Machine-learning estimates, not calculations

Formula & Theory & Remark & Work of separation [J/m²] \\
\hline
Cu2S (101) on BaSnO3 (100) & estimated r²SCAN+rVV10 & - & 0.85 \\
ZrSi2 (001) on trigonal La2O3 (01-11) & estimated r²SCAN+rVV10 & this method failed a lab check: work of separation & 1.42 \\
CaHI (001) on Ba2SnO4 (001) & estimated r²SCAN+rVV10 & - & 0.26 \\
HfN (100) on NbAs (001) & estimated r²SCAN+rVV10 & - & 2.9 \\
Os (0001) on HoTl (111) & estimated r²SCAN+rVV10 & - & 3.18 \\
Sr (10-10) on Be (0001) & estimated r²SCAN+rVV10 & - & 1.89 \\
Fm-3m VN(100) on Pnma Ir2Si(001) & estimated r²SCAN+rVV10 & - & 1.96 \\
AuZn (100) on YGe (111) & estimated r²SCAN+rVV10 & - & 2.1 \\
Sr (0001) on BaAgSb (0001) & estimated r²SCAN+rVV10 & this method failed a lab check: work of separation & 0.8 \\
Au (111) on Dy2O2Te (103) & estimated r²SCAN+rVV10 & this method failed a lab check: work of separation & 1 \\
Mo (111) on Ti6O (0001) & estimated r²SCAN+rVV10 & - & 4.8 \\
Ni (100) on Rb2PtS2 (011) & estimated r²SCAN+rVV10 & this method failed a lab check: work of separation & 1.21 \\
Pd (100) on Bi2Al4O9 (001) & estimated r²SCAN+rVV10 & this method failed a lab check: work of separation & 0.95 \\
Cd (0001)/B-terminated W2B (001) interface & estimated r²SCAN+rVV10 & this method has passed no lab check, and failed one on pairs that react & 1.73 \\
WN (0001) on ferroelectric orthorhombic HfO2 (210) & estimated r²SCAN+rVV10 & this method failed a lab check: work of separation & 2.12 \\
TiSi2 (010) (Cmcm) on VN (100) & estimated r²SCAN+rVV10 & - & 2.49 \\
ThRh3 (100) on Cr3C2 (101) & estimated r²SCAN+rVV10 & - & 4.24 \\
Al(001) on CaZrO3(001) (orthorhombic perovskite structure) & estimated r²SCAN+rVV10 & this method failed a lab check: a work of adhesion's change between two substrates & 1.37 \\
YRh2 (110) on TiGa3 (112) & estimated r²SCAN+rVV10 & - & 3.49 \\
Pnma NiSi(011) on P42/mnm ZnF2(110) & estimated r²SCAN+rVV10 & this method failed a lab check: work of separation & 0.95 \\
Fm-3m Pt(110) on Pnma BaH2(001) & estimated r²SCAN+rVV10 & this method failed a lab check: work of separation & 2.47 \\
V5Si3 (100) on CsF (100) & estimated r²SCAN+rVV10 & this method failed a lab check: work of separation & 0.96 \\
Fd-3m Bi2Ir2O7(100) on P41212 SiO2(001) & estimated r²SCAN+rVV10 & this method failed a lab check: work of separation & 2.54 \\
Ti2O (10-10) on CuInSe2 (101) & estimated r²SCAN+rVV10 & this method failed a lab check: work of separation & 3.03 \\
P4/mmm FePt(100) on Pmc21 InGaN2(010) [wurtzite (10-10)] & estimated r²SCAN+rVV10 & this method failed a lab check: work of separation & 2.43 \\
Cu2GeTe3 (121) on MnPt (101) & estimated r²SCAN+rVV10 & - & 1.62 \\
TaNi2 (112) on Fe (100) & estimated r²SCAN+rVV10 & - & 4.43 \\
P63/mmc Mg(0001) on R-3c PrAlO3(01-12) & estimated r²SCAN+rVV10 & this method failed a lab check: work of separation & 0.99 \\
Mg (0001)/β-gallia-structured Ga2O3 (100) interface & estimated r²SCAN+rVV10 & this method failed a lab check: a work of adhesion's change between two substrates & 0.72 \\
La (111)/polar orthorhombic hafnia-structured HfO2 (100) interface & estimated r²SCAN+rVV10 & this method failed a lab check: a work of adhesion's change between two substrates & 1.8 \\
TaN (11-20) (P-62m) on Sm2O2Te (103) & estimated r²SCAN+rVV10 & this method failed a lab check: work of separation & 1.2 \\
Immm LiC(101) on Pm-3m Mg3NF3(100) & estimated r²SCAN+rVV10 & - & 0.64 \\